ML-r2SCAN+rVV10 predicts that CsBiSnBr6 in P312 has a hole mass (in the ab plane) of 10.7 m_e.
ML-r2SCAN+rVV10 predicts that rhombohedral In4CdSb4S in R3m, #160 has a hole mass (in the ab plane) of 0.237 m_e.